# Estimates from a network trained on simulations for known or invented materials

* Rb2SiTe2S (P-1): ML-r2SCAN+rVV10 volume per atom 37.5 A^3/atom
* rhombohedral Mn5Ga2Co6Ni5Rh2 (#166): ML-DFT-r2SCAN energy advantage of parallel spin alignment over the best alternative arrangement 60 meV per magnetic atom